# Neural-network predictions for possibly hypothetical materials

ML-r²SCAN with HSE06 band edges predicts that C on N's site in Sr2VN3 [Cmce] (in the growth that favours it most) (remark: further charges may be stable) has a defect formation energy E^f for a mid-gap Fermi level of 1.28 eV.
ML-DFT-r2SCAN predicts that Ag3C2O6 [P-1, triclinic] has a formation energy from the elements of -0.80 eV per atom.
ML-r²SCAN+rVV10 with HSE06 band edges predicts that the IrTe2–1L ZrNCl interface (remark: this method failed a lab check) has an Ec − EF at the interface of 0.45 eV.
ML-DFT-HSE06 predicts that O6ReSr2Ti [P6_3/mmc, hexagonal] has a predicted band gap of 1.26 eV.
ML-r²SCAN+rVV10 with HSE06 band edges predicts that Sb(0001) on SrF2(110) (fluorite structure) has an Ec − EF at the interface of 5.05 eV.
ML-DFT-HSE06 gives BeCl12Hf4Zr2 [P-1, triclinic] a predicted band gap of 1.39 eV.
ML-DFT-HSE06 predicts that O8Rb2Ti3 [P-1, triclinic] has a low-frequency dielectric constant of 13.8.
ML-DFT-r2SCAN predicts that Pr5Ge5Ir4Pd6 [P4/mmm] has a plasma frequency of 2.72 eV.
ML-DFT-r2SCAN gives B2N3Ni2Sc3 [I4/mmm, tetragonal] an electrical resistivity at 300 K of 24.7 μΩ·cm.
ML-r²SCAN+rVV10 predicts that non-crystalline 63.9SiO2-24.5B2O3-11.6La2O3 (mol%) (remark: a learned potential made the glass) has an E-modulus of 54 GPa.
ML-DFT-r2SCAN predicts that Al(Ge) in GeO2 (germanium(IV) oxide) [P3_121, trigonal] (remark: further charges may be stable) has a transition level ε(+1/0) measured from the VBM of 0.61 eV.
ML-DD-RSH-CAM with spin-orbit coupling predicts that As2Se7W [P2_1/c, monoclinic] has a predicted band gap of 1.71 eV.
ML-DD-r²SCANH with spin-orbit coupling predicts that CsSbWO6 [Cc] has a predicted band gap of 5.30 eV.
ML-PBE0 gives O16Sr7V [Cm, monoclinic] a predicted band gap of 4.41 eV.
ML-DFT-r2SCAN predicts that In2Rh3Ti [Cmmm, orthorhombic] has an electrical resistivity at 300 K of 32.1 μΩ·cm.
ML-r²SCAN, quasi-harmonic to first order gives CHfTa [P3m1, trigonal] an average linear CTE at 300 K (r2SCAN) of 5.1 ×10⁻⁶ K⁻¹.
ML-r²SCAN+U predicts that CrNaO6Ti2 [C2/c, monoclinic] has a shear modulus G of 45.5 GPa.
ML-DFT-r2SCAN predicts that Au9Hf [C2/m, monoclinic] has a plasma frequency of 4.64 eV.
ML-DFT-r2SCAN predicts that Ti4ZnIn3PtRh3 [P63/mmc] has a shear modulus G of 48.3 GPa.
ML-DFT-HSE06 predicts that C22F14 (tetradecafluoropentacene) [P2_1/c, monoclinic] has a predicted band gap of 2.59 eV.
ML-DFT-r2SCAN predicts that Au4GaLa2Si3 [P-4m2, tetragonal] has a shear modulus G of 47.9 GPa.
ML-r²SCAN+rVV10 predicts that bilayer V2AuS2 (remark: this method failed a lab check) has a work of adhesion (Wad) of 0.417 J m⁻².
ML-r²SCAN+rVV10 with HSE06 band edges predicts that Ta(i) in CuLaMgSe3 [P2_1/m, monoclinic] (at the defect's most favorable μ limit) (remark: further charges may be stable) has a defect formation energy E^f for a mid-gap Fermi level of 3.41 eV.
ML-r²SCAN+rVV10 with HSE06 band edges predicts that SrF2 (111) deposited on LaSF (101), lattice match 2 has an Ev(film) - Ev(substrate) of -4.01 eV.